Task: estimate the ML-r2SCAN meta-GGA result for amorphous SiO2/HfO2 with an oxide layer of 75% Na and 25% Y (remark: a learned potential made the glass; this method failed a lab check; the HfO2 is largely crystalline).
Answer: gate threshold voltage shift -1.359 V

Task: estimate the ML-r2SCAN meta-GGA result for the a-SiO2/a-HfO2 interface with Y–B oxide interlayer (cation ratio 75:25) (remark: a learned potential made the glass; this method failed a lab check; the HfO2 is largely crystalline).
Answer: gate threshold voltage shift -0.312 V

Task: estimate the ML-r2SCAN meta-GGA result for the a-SiO2/a-HfO2 interface with Tm–Be oxide interlayer (cation ratio 75:25) (remark: a learned potential made the glass; this method failed a lab check; the HfO2 is largely crystalline).
Answer: gate threshold voltage shift -0.208 V

Q: What does ML-r2SCAN meta-GGA give for the a-SiO2/a-HfO2 interface with V–Dy oxide interlayer (cation ratio 75:25) (remark: a learned potential made the glass; this method failed a lab check; the HfO2 is largely crystalline)?
A: The gate threshold voltage shift is -0.215 V.

Q: What does ML-r2SCAN meta-GGA give for amorphous SiO2/HfO2 with an oxide layer of 50% Al and 50% Sn, at 3.6×10¹⁴ cations/cm² (remark: a learned potential made the glass; this method failed a lab check; the HfO2 is largely crystalline)?
A: The gate threshold voltage shift is 0.047 V.

Task: estimate the ML-r2SCAN meta-GGA result for the a-SiO2/a-HfO2 interface with W–V oxide interlayer (cation ratio 75:25) (remark: a learned potential made the glass; this method failed a lab check; the HfO2 is largely crystalline).
Answer: gate threshold voltage shift -0.213 V

Q: What does ML-r2SCAN meta-GGA give for amorphous SiO2/HfO2 with an oxide layer of 75% Sc and 25% La (remark: a learned potential made the glass; this method failed a lab check; the HfO2 is largely crystalline)?
A: The gate threshold voltage shift is -0.282 V.

Task: estimate the ML-r2SCAN meta-GGA result for the a-SiO2/a-HfO2 interface with Ce–Sr oxide interlayer (cation ratio 50:50) (remark: a learned potential made the glass; this method failed a lab check; the HfO2 is largely crystalline).
Answer: gate threshold voltage shift -0.732 V

Q: What does ML-r2SCAN meta-GGA give for amorphous SiO2/HfO2 with a dipole layer of Pm oxide (3.6×10¹⁴ cations/cm²) (remark: a learned potential made the glass; this method failed a lab check; the HfO2 is largely crystalline)?
A: The gate threshold voltage shift is -0.546 V.

Q: What does ML-r2SCAN meta-GGA give for the a-SiO2/a-HfO2 interface with Pa–Ge oxide interlayer (cation ratio 75:25) (remark: a learned potential made the glass; this method failed a lab check; the HfO2 is largely crystalline)?
A: The gate threshold voltage shift is -0.207 V.

Q: What does ML-r2SCAN meta-GGA give for the a-SiO2/a-HfO2 interface with Na–Ho oxide interlayer (cation ratio 75:25) (remark: a learned potential made the glass; this method failed a lab check; the HfO2 is largely crystalline)?
A: The gate threshold voltage shift is -1.347 V.

Q: What does ML-r2SCAN meta-GGA give for the a-SiO2/a-HfO2 interface with W–P oxide interlayer (cation ratio 75:25) (remark: a learned potential made the glass; this method failed a lab check; the HfO2 is largely crystalline)?
A: The gate threshold voltage shift is -0.269 V.

Q: What does ML-r2SCAN meta-GGA give for the a-SiO2/a-HfO2 interface with Ag–Mg oxide interlayer (cation ratio 75:25) (remark: a learned potential made the glass; this method failed a lab check; the HfO2 is largely crystalline)?
A: The gate threshold voltage shift is -0.859 V.

Q: What does ML-r2SCAN meta-GGA give for amorphous SiO2/HfO2 with an oxide layer of 50% Pm and 50% Y (remark: a learned potential made the glass; this method failed a lab check; the HfO2 is largely crystalline)?
A: The gate threshold voltage shift is -0.484 V.

Q: What does ML-r2SCAN meta-GGA give for the a-SiO2/a-HfO2 interface with Ga–Li oxide interlayer (cation ratio 75:25) (remark: a learned potential made the glass; this method failed a lab check; the HfO2 is largely crystalline)?
A: The gate threshold voltage shift is -0.296 V.

Q: What does ML-r2SCAN meta-GGA give for the a-SiO2/a-HfO2 interface with Zr–Ti oxide interlayer (cation ratio 75:25) (remark: a learned potential made the glass; this method failed a lab check; the HfO2 is largely crystalline)?
A: The gate threshold voltage shift is -0.063 V.

Q: What does ML-r2SCAN meta-GGA give for the a-SiO2/a-HfO2 interface with Ta–Yb oxide interlayer (cation ratio 75:25) (remark: a learned potential made the glass; this method failed a lab check; the HfO2 is largely crystalline)?
A: The gate threshold voltage shift is -0.117 V.

Task: estimate the ML-r2SCAN meta-GGA result for the a-SiO2/a-HfO2 interface with Ba–Rb oxide interlayer (cation ratio 75:25) (remark: a learned potential made the glass; this method failed a lab check; the HfO2 is largely crystalline).
Answer: gate threshold voltage shift -1.555 V

Task: estimate the ML-r2SCAN meta-GGA result for the a-SiO2/a-HfO2 interface with Al–Zr oxide interlayer (cation ratio 50:50) (remark: a learned potential made the glass; this method failed a lab check; the HfO2 is largely crystalline).
Answer: gate threshold voltage shift 0.038 V

Q: What does ML-r2SCAN meta-GGA give for the a-SiO2/a-HfO2 interface with Rb–Bi oxide interlayer (cation ratio 50:50) (remark: a learned potential made the glass; this method failed a lab check; the HfO2 is largely crystalline)?
A: The gate threshold voltage shift is -1.478 V.

Q: What does ML-r2SCAN meta-GGA give for a-SiO2/(Ga,Nb)O_x/a-HfO2 (interlayer with Ga:Nb = 50:50 and 10.9×10¹⁴ cations cm⁻²) (remark: a learned potential made the glass; this method failed a lab check; the HfO2 is largely crystalline)?
A: The gate threshold voltage shift is 0.001 V.

Q: What does ML-r2SCAN meta-GGA give for the a-SiO2/a-HfO2 interface with Gd–Ac oxide interlayer (cation ratio 75:25) (remark: a learned potential made the glass; this method failed a lab check; the HfO2 is largely crystalline)?
A: The gate threshold voltage shift is -0.498 V.

Q: What does ML-r2SCAN meta-GGA give for a-SiO2/(P,Zr)O_x/a-HfO2 (interlayer with P:Zr = 50:50 and 3.6×10¹⁴ cations cm⁻²) (remark: a learned potential made the glass; this method failed a lab check; the HfO2 is largely crystalline)?
A: The gate threshold voltage shift is -0.293 V.

Q: What does ML-r2SCAN meta-GGA give for amorphous SiO2/HfO2 with an oxide layer of 50% Sr and 50% Te (remark: a learned potential made the glass; this method failed a lab check; the HfO2 is largely crystalline)?
A: The gate threshold voltage shift is -0.909 V.

Task: estimate the ML-r2SCAN meta-GGA result for a-SiO2/(Gd,Zr)O_x/a-HfO2 (interlayer with Gd:Zr = 50:50 and 10.9×10¹⁴ cations cm⁻²) (remark: a learned potential made the glass; this method failed a lab check; the HfO2 is largely crystalline).
Answer: gate threshold voltage shift -0.257 V

Q: What does ML-r2SCAN meta-GGA give for amorphous SiO2/HfO2 with an oxide layer of 75% Dy and 25% Hf (remark: a learned potential made the glass; this method failed a lab check; the HfO2 is largely crystalline)?
A: The gate threshold voltage shift is -0.317 V.

Q: What does ML-r2SCAN meta-GGA give for the a-SiO2/a-HfO2 interface with Pb–U oxide interlayer (cation ratio 75:25) (remark: a learned potential made the glass; this method failed a lab check; the HfO2 is largely crystalline)?
A: The gate threshold voltage shift is -0.632 V.

Task: estimate the ML-r2SCAN meta-GGA result for the a-SiO2/a-HfO2 interface with Y–Mg oxide interlayer (cation ratio 75:25) (remark: a learned potential made the glass; this method failed a lab check; the HfO2 is largely crystalline).
Answer: gate threshold voltage shift -0.390 V

Task: estimate the ML-r2SCAN meta-GGA result for amorphous SiO2/HfO2 with an oxide layer of 75% Ti and 25% Al (remark: a learned potential made the glass; this method failed a lab check; the HfO2 is largely crystalline).
Answer: gate threshold voltage shift 0.006 V

Q: What does ML-r2SCAN meta-GGA give for the a-SiO2/a-HfO2 interface with Al–U oxide interlayer (cation ratio 75:25) (remark: a learned potential made the glass; this method failed a lab check; the HfO2 is largely crystalline)?
A: The gate threshold voltage shift is 0.090 V.

Task: estimate the ML-r2SCAN meta-GGA result for the a-SiO2/a-HfO2 interface with Ca–Nd oxide interlayer (cation ratio 50:50) (remark: a learned potential made the glass; this method failed a lab check; the HfO2 is largely crystalline).
Answer: gate threshold voltage shift -0.762 V